Estimates, from a fitted model

For each compound: ML-estimated direct gap [electron volts]; ML-estimated band-gap energy [eV]; ML-estimated shear modulus G [GPa]
Ta2SrN4: 1.5 1.36 130
CrTlTe2: 0.48 0.08 20
Os3CuLi2F16: 1.9 1.78 15
In3Zn3Ge2As3Se5: 1.5 1.42 22
ordered Zn0.5Hg0.5Te: 0.71 0.66 18
BH12C2N2Cl3: 6.4 6.01 6.1
Sn0.93Ge0.07S: 1.3 1.15 19
Sn0.95Ge0.05Te: 0.11 0.24 21